Estimates, from a fitted model

For each compound: ML-estimated heat conductivity [W/(m K)]; ML-estimated volume per atom [Å³]
ScPPt is 5.5, 15.72
KNdSi2Se6 is 0.79, 27.1
BeGa2Se4 (beryllium gallium selenide) is 4.35, 22.2
cubic Cd0.95Bi0.05O (cadmium bismuth oxide) (space group Fm-3m, #225) is 4.34, 13.30
LaNiSeO is 2.57, 17.55
Ba0.5Sr0.5F2 is 3.56, 17.98
GaGeTe3 is 1.04, 29.8
Ho3Al5 (space group P-62m) is 14.3, 20.9
AgHg2Br3 (silver mercury bromide) is 0.324, 28.9
BeSiP2 is 65, 16.54
Br4Zr is 0.93, 33.3
Ba3Mg15Co2 is 11.6, 26.2
SiGeAs is 15.8, 22.0
triclinic BaRuF6 (barium ruthenium fluoride) (space group P-1, #2) is 1.40, 14.34
hexagonal NiTi2As2 (nickel titanium arsenide) (space group P63/mmc, #194) is 6.3, 15.35
Dy-Ga-Ni compound Dy2Ga7Ni is 28.1, 17.91
Co6B2S5 is 4.18, 12.21
rhombohedral AlSe (aluminum selenide) (space group R3m, #160) is 14.8, 24.4
LiNd(WO4)2 is 2.52, 12.75
CaSm2Te4 is 1.23, 34.4
Ga2CuS3 is 3.67, 19.52
Gd2Ni12P7 (gadolinium nickel phosphide) is 4.85, 12.74
Na2Mg2In4Se9 (sodium magnesium indium selenide) is 1.20, 25.1
BaLiP3O9 is 1.40, 13.16